Cs1 La1 Te3 Zn1 [Cmcm, no. 63], Ag_Zn by an ML model of the study of a defect (r2SCAN, against HSE06's band edges, with one trapped carrier's self-interaction removed) (remark: further charges may be stable) => defect's formation energy in mid-gap, under the growth that favours it -0.19 eV
CsYSe2 [P63/mmc], interstitial H by an ML model of the study of a defect (r2SCAN+rVV10, against HSE06's band edges) (remark: further charges may be stable) => defect's formation energy in mid-gap, under the growth that favours it 1.84 eV
boron disulfide (BS2) [P21/c, no. 14], P_S, at the chemical potential limit most favorable to the defect by ML-r2SCAN+rVV10 with HSE06 band edges (remark: further charges may be stable) => formation energy with Fermi level in mid gap 1.30 eV
Ba4 Hf3 N8 Ti1 [P4/nmm, no. 129], Ba_i, at the chemical potential limit most favorable to the defect by ML-r2SCAN with HSE06 band edges (remark: further charges may be stable) => formation energy with Fermi level in mid gap 2.45 eV
Cd1 Cl1 Li1 Te1 [I212121, no. 24], Sb_Cl by an ML model of the study of a defect (r2SCAN+rVV10, against HSE06's band edges, with one trapped carrier's self-interaction removed) (remark: further charges may be stable) => defect's formation energy in mid-gap, under the growth that favours it 1.50 eV
KSnPS4 [P21/c], N on S's site, in the growth that favours it most by ML-r2SCAN with HSE06 band edges (remark: further charges may be stable) => formation energy with Fermi level in mid gap 1.44 eV
PtIn6Ge2O9 [Fm-3m], Pm on Pt's site, in the growth that favours it most by ML-r2SCAN with HSE06 band edges (remark: further charges may be stable) => formation energy with Fermi level in mid gap 3.86 eV
Ba3BiN [Pm-3m], Bi vacancy, in the growth that favours it most by ML-r2SCAN with HSE06 band edges (remark: further charges may be stable) => formation energy with Fermi level in mid gap 0.10 eV
ordoñezite (zinc antimonate), N_O, at the chemical potential limit most favorable to the defect by ML-r2SCAN with HSE06 band edges (remark: further charges may be stable) => formation energy with Fermi level in mid gap 3.31 eV
NaBr·2H2O [P21/c, no. 14], F_O, at the chemical potential limit most favorable to the defect by ML-r2SCAN+rVV10 with HSE06 band edges (remark: further charges may be stable) => formation energy with Fermi level in mid gap 2.28 eV
Ag9 Al1 S6 [P1, no. 1], As_S by an ML model of the study of a defect (r2SCAN, against HSE06's band edges, with one trapped carrier's self-interaction removed) (remark: further charges may be stable) => defect's formation energy in mid-gap, under the growth that favours it 0.96 eV
Y3Ga3Sb4 [I-43d], interstitial H, in the growth that favours it most by ML-r2SCAN with HSE06 band edges (remark: further charges may be stable) => formation energy with Fermi level in mid gap 1.44 eV
BaMgO2 [Cmcm], interstitial H, in the growth that favours it most by ML-r2SCAN with HSE06 band edges (remark: further charges may be stable) => formation energy with Fermi level in mid gap 0.79 eV
Cd1 Se3 Zn2 [Cc, no. 9], Li_Zn by an ML model of the study of a defect (r2SCAN+rVV10, against HSE06's band edges) (remark: further charges may be stable) => defect's formation energy in mid-gap, under the growth that favours it 0.11 eV
titanium(IV) oxide (TiO2) [Pca21, no. 29], Cr_Ti by an ML model of the study of a defect (r2SCAN, against HSE06's band edges) (remark: further charges may be stable) => defect's formation energy in mid-gap, under the growth that favours it 0.39 eV
boron monophosphide (BP) [F-43m, no. 216], Si_B by an ML model of the study of a defect (r2SCAN, against HSE06's band edges, with one trapped carrier's self-interaction removed) (remark: further charges may be stable) => defect's formation energy in mid-gap, under the growth that favours it 1.35 eV
F6 Sn1 Zr1 [P2/c, no. 13], S_F, at the chemical potential limit most favorable to the defect by ML-r2SCAN+rVV10 with HSE06 band edges (remark: further charges may be stable) => formation energy with Fermi level in mid gap 1.92 eV
Ca3Ti2O7 [I4/mmm], Ti on Ca's site, in the growth that favours it most by ML-r2SCAN with HSE06 band edges (remark: further charges may be stable) => formation energy with Fermi level in mid gap -2.48 eV
B1 Ga7 N8 [Cm, no. 8], O_N by an ML model of the study of a defect (r2SCAN, against HSE06's band edges) (remark: further charges may be stable) => defect's formation energy in mid-gap, under the growth that favours it -0.23 eV
KSbTeSe [P21/c], Te vacancy, in the growth that favours it most by ML-r2SCAN+rVV10 with HSE06 band edges (remark: further charges may be stable) => formation energy with Fermi level in mid gap 1.00 eV
Ag2MgSiO4 [I-4], O vacancy, in the growth that favours it most by ML-r2SCAN with HSE06 band edges (remark: further charges may be stable) => formation energy with Fermi level in mid gap 2.91 eV
MgZn₂Te₃ [Cc], Sm atom occupying a Mg lattice site, at the chemical potential limit most favorable to the defect by ML-r2SCAN+rVV10 with HSE06 band edges (remark: further charges may be stable) => formation energy with Fermi level in mid gap 1.64 eV
ZnWO3F2 [Cmcm], interstitial H, in the growth that favours it most by ML-r2SCAN with HSE06 band edges (remark: further charges may be stable) => formation energy with Fermi level in mid gap -0.39 eV
scandium(III) oxide (Sc2O3) [C2/m, no. 12], Pd_Sc, at the chemical potential limit most favorable to the defect by ML-r2SCAN with HSE06 band edges (remark: further charges may be stable) => formation energy with Fermi level in mid gap 1.10 eV
Ge1 K2 S2 Te1 [C2/m, no. 12], S_i, at the chemical potential limit most favorable to the defect by ML-r2SCAN+rVV10 with HSE06 band edges (remark: further charges may be stable) => formation energy with Fermi level in mid gap 0.82 eV
Ge2 P3 Sb1 Zn2 [C2, no. 5], V_P, at the chemical potential limit most favorable to the defect by ML-r2SCAN with HSE06 band edges (remark: further charges may be stable) => formation energy with Fermi level in mid gap 1.43 eV
Ag3 Se1 Ta1 Te3 [Cmc21, no. 36], Br_i by an ML model of the study of a defect (r2SCAN, against HSE06's band edges) (remark: further charges may be stable) => defect's formation energy in mid-gap, under the growth that favours it 1.60 eV
Ag1 Al1 Mg2 Te4 [I-42m, no. 121], Cl_i by an ML model of the study of a defect (r2SCAN+rVV10, against HSE06's band edges) (remark: further charges may be stable) => defect's formation energy in mid-gap, under the growth that favours it 1.75 eV
Bi24 O41 V2 [P222, no. 16], Ge_V by an ML model of the study of a defect (r2SCAN, against HSE06's band edges) (remark: further charges may be stable) => defect's formation energy in mid-gap, under the growth that favours it 0.20 eV
Cd4OS3 [Pmn21], Pm on Cd's site, in the growth that favours it most by ML-r2SCAN with HSE06 band edges (remark: further charges may be stable) => formation energy with Fermi level in mid gap 0.74 eV
Cd1 Hf2 O5 [Cmcm, no. 63], O_i, at the chemical potential limit most favorable to the defect by ML-r2SCAN with HSE06 band edges (remark: further charges may be stable) => formation energy with Fermi level in mid gap 1.81 eV
Cu1 O12 Rb1 U2 V2 [P21/c, no. 14], N_O by an ML model of the study of a defect (r2SCAN, against HSE06's band edges) (remark: further charges may be stable) => defect's formation energy in mid-gap, under the growth that favours it 3.53 eV